# Surrogate-model predictions for real and hypothetical materials (not simulated directly)

La3HfSb5 (P6_3/mcm, No. 193); ML-r2SCAN+rVV10; ΔHf: -1.18 eV/atom
GdMoO4Br (C2/m, No. 12), (001) slab, from the bulk band edges; ML-hybrid DFT (HSE06); IP: 8.18 eV
CoSb(PO4)2 (P-1), (111) surface, from the bulk band edges; ML-r2SCAN+U; IP: 7.39 eV
SrAg2S2 (I4_1/amd, No. 141), S antisite on the Sr site, at the chemical potential limit most favorable to the defect; ML-r2SCAN with HSE06 band edges (remark: further charges may be stable); formation energy for EF in the middle of the band gap: 1.73 eV
YAl3Te6 (I422, No. 97), (100) slab; ML-DFT (r2SCAN); IP: 5.67 eV
HfIr5Ga2 (I4/mmm), neutral Hf vacancy, Hf-rich; ML-DFT (r2SCAN); defect formation energy: 5.04 eV
amorphous Mo76Na24 oxide; ML-r2SCAN+rVV10 (remark: a learned potential made the glass); gravimetric density: 4.41 g cm⁻³
a-ZrO2 with a Pd3Ti overlayer; ML-DFT (r2SCAN) (remark: a learned potential made the glass; this method failed a lab check); EWF: 4.29 eV